Estimates, from a fitted model

Columns: ML-estimated band gap [eV]; ML-estimated formation enthalpy [eV per atom]; ML-estimated volume per atom [Å³]; ML-estimated highest zone-center phonon frequency [THz]
TlBiAs2Se6 (P21/c) is 1.00 -0.23 26.6 8.0
BaCu2Ge0.8Sn0.2Se4 is 1.79 -0.83 25.2 8.5
Ca2YO3Br (P4/nmm) is 5.43 -3.38 16.92 18
Na2Sr0.96Ba0.04SnS4 is 3.14 -1.37 24.5 11
Be3Zn10Ga2Te16 is 2.14 -0.54 27.1 14
Zn0.88Fe0.12S is 2.89 -0.96 19.63 10
Cs2Cd0.17Hg5.83S7 is 1.63 -0.54 27.6 10.0
ZnAs4 is 0.88 -0.13 22.2 8.0
NiTa0.3Sb1.7O6 is 3.15 -1.72 11.11 25
Sn2SbSe0.7I3O1.3 is 1.55 -0.72 32.1 16
MnPO3 is 5.46 -2.40 11.83 33
RbCu0.75Ag0.25ZrS3 is 1.44 -1.42 22.7 11
Ru0.6Fe0.4Ge (P2_13) is 0.03 -0.26 13.67 9.1
CsCrO2 is 2.55 -2.07 17.67 20
CoSBr is 1.73 -0.56 20.2 13
CsGaSn2S6 is 2.83 -0.86 27.2 12
K2CaNb2O7 is 3.60 -2.88 14.20 25
Ba1.9Ca0.1EuNbO6 (I4/m) is 3.61 -3.35 15.17 23
Ti0.1Bi2Au0.9Se4Cl is 0.92 -0.39 26.0 7.8
BiI0.66Br0.34 is 0.16 -0.38 37.1 4.1
Ca3Fe2O5Cl1.9F0.1 is 2.11 -2.57 14.19 20
Cs2SnBr1.22Cl4.78 (Fm-3m) is 4.12 -1.74 31.9 9.1
NaNd(CO3)2 (C2/c) is 5.90 -2.37 11.93 45
Zn2InAgS4 is 2.28 -0.76 21.9 10
Cu2HgGeOSe3 is 1.06 -0.46 20.5 17
Bi2Te0.27Se2.73 is 0.34 -0.28 28.9 5.1
K2FeSn7Se10S6 is 1.48 -0.58 27.8 9.8
Y0.6Gd0.4VSe2O8 is 2.67 -2.03 13.43 28
TiCd3Te3Pb6O20 is 3.13 -1.45 14.01 23
Ru0.9Pd0.1S1.9 is 1.15 -0.64 14.98 14
Y2HfO5 is 5.40 -3.93 14.15 22
CsBa1.92Sr0.08Nb3O10 is 3.28 -3.04 15.34 26